Compound & Symmetry & System & Method & Result \\
\hline
NiTiF$_{6}$(10$\bar{1}$0) surface & P$\bar{3}$1c & from the bulk band edges & ML-HSE06 & E$_{vac}$ − E$_{CBM}$ 5.25 eV \\
PbSnCl$_{4}$ & P2$_{1}$/c & - & ML-r2SCAN+rVV10 & hole DOS mass m$_{dh}$ 1.41 m_0 \\